Surrogate-model predictions

crystal	space group	case	functional	result
HfO2	Pca21	Na on Hf's site next to Se on O's site	ML-predicted HSE06 hybrid DFT	binding energy Eb for Na_Hf′′′ + Se_O^{••} ⇌ (Na_Hf–Se_O)′ (positive = bound) 2.38 eV
diamond cubic silicon	Fd-3m, No. 227	substitutional gold atom paired with a nitrogen interstitial	surrogate HSE06 hybrid DFT	binding energy Eb for neutral pair from neutral constituents (positive = bound) 1.46 eV
3C-silicon carbide	F-43m, No. 216	substitutional phosphorus impurity at the silicon site paired with a sodium interstitial	surrogate HSE06 hybrid DFT	binding energy Eb for Fermi level at the conduction band minimum (positive = bound) -0.54 eV
monoclinic gallium(III) oxide	-	substitutional niobium impurity at the gallium site paired with a substitutional tungsten impurity at the gallium site	ML-estimated HSE06 hybrid DFT	binding energy Eb for Fermi level in the middle of the gap (positive = bound) -0.91 eV